Surrogate-model predictions for real and hypothetical materials (not simulated directly):

* Rh4PtZn5 (P4/mmm): ML-DFT (r2SCAN) free-carrier plasma frequency 6.34 eV
* Y8As4S3 (C2/m): ML-r2SCAN+rVV10 free-carrier plasma frequency 3.00 eV
* Y4ZnInAl2 (R-3m): ML-DFT (r2SCAN) free-carrier plasma frequency 3.28 eV
* Ca2MnSi2 (C2/m): ML-DFT (r2SCAN) free-carrier plasma frequency 1.01 eV
* Ba3SrLa2Mn6O15 (P-4m2): ML-r2SCAN+U free-carrier plasma frequency 2.22 eV
* Ta4Fe5Au (Pmmn): ML-DFT (r2SCAN) free-carrier plasma frequency 2.60 eV
* Sr2MgIr7 (P6222): ML-DFT (r2SCAN) free-carrier plasma frequency 2.84 eV
* Y2Ta3Ge4 (P21/c): ML-DFT (r2SCAN) free-carrier plasma frequency 2.55 eV
* MgRhCuZn (Pmmm): ML-DFT (r2SCAN) free-carrier plasma frequency 5.70 eV
* Ca6In5P (R-3c): ML-DFT (r2SCAN) free-carrier plasma frequency 2.09 eV
* Y2MgZn2 (P4/mbm): ML-DFT (r2SCAN) free-carrier plasma frequency 3.57 eV
* Hf16Fe4Ru9Rh3 (Pmmn): ML-DFT (r2SCAN) free-carrier plasma frequency 3.23 eV
* RhIrSi2 (P21/m): ML-DFT (r2SCAN) free-carrier plasma frequency 4.12 eV
* bismuth monophosphide (BiP) (I4mm): ML-r2SCAN, from the Fermi surface average plasma frequency 1.99 eV
* N2AsS (P-6m2): ML-r2SCAN+rVV10, from the Fermi surface average plasma frequency 3.62 eV
* CaNbRh2 (P4/mmm): ML-DFT (r2SCAN) free-carrier plasma frequency 4.03 eV